Estimated by a model fitted to DFT

HoRh (100) on top of yttrium oxyfluoride (0001) by ML-estimated r²SCAN+rVV10 (remark: this method failed a lab check: work of separation) → ideal work of separation 0.9 J/m2
lithium (110) on top of ditantalum nitride (10-10) by ML-estimated r²SCAN+rVV10 → ideal work of separation 2.5 J/m2
indium (001) on top of YRh2 (100) by ML-estimated r²SCAN+rVV10 → ideal work of separation 2.7 J/m2
niobium arsenide (103) on top of nickel antimonide (10-10) by ML-estimated r²SCAN+rVV10 → ideal work of separation 1.2 J/m2
P42/mnm MoO2(100) on P4/mmm TiAlN2(001) [rock salt (100)] by ML-estimated r²SCAN+rVV10 → ideal work of separation 2.2 J/m2
yttrium sesquicarbide (100) on top of Cu3Au (100) by ML-estimated r²SCAN+rVV10 → ideal work of separation 2.4 J/m2
lead bromide (001) on top of magnesium antimonide (10-11) by ML-estimated r²SCAN+rVV10 → ideal work of separation 0.6 J/m2
strontium (10-10) on top of bismuth oxytelluride (112) by ML-estimated r²SCAN+rVV10 (remark: this method failed a lab check: work of separation) → ideal work of separation 2 J/m2
PrCd (110) on top of niobium diboride (0001) by ML-estimated r²SCAN+rVV10 → ideal work of separation 3.3 J/m2
magnesium chloride (0001) on top of silver(III) oxide (010) by ML-estimated r²SCAN+rVV10 → ideal work of separation 0.3 J/m2
triiron aluminide (100) on top of copper indium sulfide (110) by ML-estimated r²SCAN+rVV10 (remark: this method failed a lab check: work of separation) → ideal work of separation 2.3 J/m2
digallium pentatelluride (121) on top of barium zincate (01-12) by ML-estimated r²SCAN+rVV10 → ideal work of separation 1 J/m2
I4/mcm Ni2B(101) on Pnma TiB(101) by ML-estimated r²SCAN+rVV10 → ideal work of separation 4.5 J/m2
manganese aluminum (001) on top of ruthenium dioxide (100) by ML-estimated r²SCAN+rVV10 → ideal work of separation 4.3 J/m2
LaMg3 (110) on top of Si3Ge (110) [diamond structure (100)] by ML-estimated r²SCAN+rVV10 (remark: this method failed a lab check: work of separation) → ideal work of separation 2.4 J/m2
Pt2Ge3 (201) on top of AuZn (100) by ML-estimated r²SCAN+rVV10 → ideal work of separation 2.1 J/m2
Nb3Si2 (100) on top of Zr3AlN (021) by ML-estimated r²SCAN+rVV10 → ideal work of separation 3.7 J/m2
copper(II) sulfide (0001) on top of InGaN2 (010) [wurtzite (10-10)] by ML-estimated r²SCAN+rVV10 (remark: this method failed a lab check: work of separation) → ideal work of separation 1.6 J/m2
MgAu (100) on top of AuSn4 (010) by ML-estimated r²SCAN+rVV10 → ideal work of separation 1.5 J/m2
TaIr3 (111) on top of chromium tetraboride (001) by ML-estimated r²SCAN+rVV10 → ideal work of separation 5.1 J/m2
V3B2 (100) on top of rhombohedral barium titanate (11-20) by ML-estimated r²SCAN+rVV10 (remark: this method failed a lab check: work of separation) → ideal work of separation 3 J/m2
Pn-3m Cu2O(111) on P21/c SrBiO3(011) by ML-estimated r²SCAN+rVV10 → ideal work of separation 1.3 J/m2
Pd3S (111) on top of zirconium disilicide (001) by ML-estimated r²SCAN+rVV10 → ideal work of separation 3.7 J/m2
titanium (0001) coating on zirconia (111) (baddeleyite structure) by ML-estimated r²SCAN+rVV10 (remark: this method failed a lab check: a work of adhesion's change between two substrates) → ideal work of separation 2.8 J/m2